Surrogate-model predictions

## wurtzite GaN, Ga at an interstitial site immediately neighbouring Li at an interstitial site
ML-predicted HSE06 results
binding energy associated with Ga_i(+1) + Li_i(+1) + 2 e⁻ → Ga_i–Li_i(0): 0.39 eV

## rhombohedral LaAlO3, complex of interstitial Na and N occupying one O site at nearest-neighbour separation
ML-estimated HSE06 results
binding energy (positive if they attract) (N_O(+4) + Na_i(+1) → N_O–Na_i(+5)): -0.32 eV

## zinc-blende GaSb, F_Sb-Na_Ga complex
surrogate HSE06 results
remark: shallow levels aren't counted
transition level below conduction band (0/-2): 0.12 eV

## germanium, complex of a N atom occupying a Ge site and interstitial F
ML-predicted HSE06 results
remark: shallow levels aren't counted
location of ε(0/-2) above the valence band edge: 0.75 eV

## diamond cubic Si [Fd-3m], interstitial Co and a single Cl interstitial side by side
ML-HSE06 results
binding energy of the pair in charge state +1: 0.5 eV

## monoclinic Ga2O3, Al on Ga's site next to interstitial Be
surrogate HSE06 results
remark: shallow levels aren't counted
ε(+2/0) referenced to the valence band edge: 4.08 eV

## rock-salt MgO, vacant Mg site beside a Se_O substitution
ML-HSE06 results
binding energy when E_F lies at the valence band's top: 5.46 eV

## bulk hexagonal BN, diffusing Al interstitials [-1]
estimated r2SCAN results
migration enthalpy: 0.34 eV